Surrogate-model predictions

Q: What does surrogate HSE06 give for a nearest-neighbor pair of Sn replacing a W atom and Re in place of one W atom in bulk 2H-WSe2 (remark: shallow levels aren't counted)?
A: The ε(0/-1) above the valence band maximum is 0.31 eV.

Q: What does surrogate HSE06 give for the P_Zr-Si_Hf complex in HfZrO4 [Pc] (an ordered alloy) (remark: shallow levels aren't counted)?
A: The transition level above valence band (-1/-3) is 5.03 eV.

Task: estimate the ML-DFT-HSE06 result for an interstitial vanadium atom neighboring a W atom occupying a Zr lattice site in monoclinic O₂Zr [P2₁/c, monoclinic] (remark: shallow levels aren't counted).
Answer: transition level ε(4+/3+) measured from the VBM 2.4 eV

Q: What does ML-HSE06 give for interstitial Be next to interstitial Cr in zinc-blende InP [F-43m] (remark: shallow levels aren't counted)?
A: The ε(+1/0) above the valence band maximum is 1.23 eV.

Q: What does estimated HSE06 give for Au in place of one Ge atom next to a P atom occupying a Ge site in zinc-blende SiGe [F-43m] (an ordered alloy) (remark: shallow levels aren't counted)?
A: The (+1/0) level measured from the valence band maximum is 0.1 eV.

Q: What does ML-HSE06 give for Zn substituting for Mo paired with Cl occupying one S site at nearest-neighbour distance in bulk 2H-MoS2 (remark: shallow levels aren't counted)?
A: The energy of the -1/-2 transition above the valence band top is 0.93 eV.

Q: What does ML-HSE06 hybrid DFT give for In-site C neighboring vanadium at an interstitial site in bixbyite indium oxide [Ia-3, #206] (remark: shallow levels aren't counted)?
A: The transition level above valence band (+2/+1) is 2.24 eV.

Q: What does ML-HSE06 hybrid DFT give for a Ru atom occupying a C lattice site adjacent to a vanadium atom occupying a Si lattice site in 4H-silicon carbide [P6₃mc] (remark: shallow levels aren't counted)?
A: The (0/-1) acceptor level above the valence band is 2.56 eV.

Q: What does estimated HSE06 give for the Sr_W-H_i pair in 2H-WS2 [P63/mmc] (remark: shallow levels aren't counted)?
A: The (+1/0) level measured from the valence band maximum is 0.04 eV.

Q: What does ML-estimated HSE06 give for As at a site normally held by O in the first coordination shell of Fe on the La sublattice in hexagonal La2O3 [P-3m1] (remark: shallow levels aren't counted)?
A: The E(+5/+4) − E_VBM is 1.6 eV.

Q: What does ML-estimated HSE06 give for As substituting for Hf next to Mn substituting for Hf in monoclinic HfO2 [P21/c] (remark: shallow levels aren't counted)?
A: The thermodynamic charge transition level (-3/-4) from the valence band is 5.23 eV.

Task: estimate the estimated HSE06 result for Be on Mg's site next to Cd on Mg's site in rock-salt MgO (remark: shallow levels aren't counted).
Answer: transition level for 0/-1 relative to the VBM 6.19 eV

Task: estimate the estimated HSE06 result for the nearest-neighbour configuration of one N atom in an interstitial position and Ga occupying one O site in corundum (Al2O3) (remark: shallow levels aren't counted).
Answer: transition level above valence band (+1/0) 3.61 eV

Q: What does ML-predicted HSE06 give for Re on Si's site next to interstitial O in α-quartz SiO2 (remark: shallow levels aren't counted)?
A: The transition level above valence band (-1/-2) is 6.93 eV.

Q: What does estimated HSE06 give for Nb on the Si sublattice with a single P atom replacing Si as its nearest neighbour in β-Si3N4 (remark: shallow levels aren't counted)?
A: The -2/-3 level relative to the VBM is 5.2 eV.

Q: What does surrogate HSE06 give for the Be_Ca-Ca_F pair in CaF2 [Fm-3m] (remark: shallow levels aren't counted)?
A: The (+5/+4) level measured from the valence band maximum is 0.24 eV.

Q: What does estimated HSE06 give for Nb at a B site paired with an O atom occupying a N site in cubic BN (remark: shallow levels aren't counted)?
A: The +1/0 ionization level above the VBM is 4.11 eV.

Q: What does surrogate HSE06 give for an empty O lattice site adjacent to one In atom in place of a host Be atom in α-BeO (remark: shallow levels aren't counted)?
A: The position of the -2/-3 level above the VBM is 8.35 eV.

Q: What does ML-HSE06 give for a K_i interstitial paired with an extra, interstitial nitrogen atom in silicon (remark: shallow levels aren't counted)?
A: The ε(+1/0) − E_V is 0.31 eV.

Q: What does ML-predicted HSE06 give for a vacancy on the Zn sublattice adjacent to Ga on the Se sublattice in zinc-blende ZnSe [F-43m] (remark: shallow levels aren't counted)?
A: The transition level for -1/-2 relative to the VBM is 1.64 eV.

Task: estimate the surrogate HSE06 result for beryllium at a gallium site paired with a carbon atom at an interstitial site in zinc-blende GaAs (remark: shallow levels aren't counted).
Answer: (0/-1) level measured from the valence band maximum 0.66 eV

Task: estimate the ML-predicted HSE06 result for a Mg atom occupying a Sn site paired with Nb on the Sn site in rutile SnO2 (remark: shallow levels aren't counted).
Answer: thermodynamic charge transition level (0/-1) from the valence band 0.82 eV

Q: What does ML-predicted HSE06 give for Mg occupying one Ga site next to the W_In substitutional defect in crystalline InGaZnO4, with Ga and Zn ordered in rows (remark: shallow levels aren't counted)?
A: The (+2/+1) level measured from the valence band maximum is 2.33 eV.

Q: What does ML-predicted HSE06 give for Sr on Ga's site next to Ti on Ga's site in β-Ga2O3 (remark: shallow levels aren't counted)?
A: The thermodynamic +1/0 level above the valence band is 0.6 eV.

Q: What does ML-estimated HSE06 give for Cl on the N sublattice and a single Cl atom replacing N side by side in Si2N2O [Cmc21] (remark: shallow levels aren't counted)?
A: The 0/-2 charge-state transition energy above the VBM is 5.66 eV.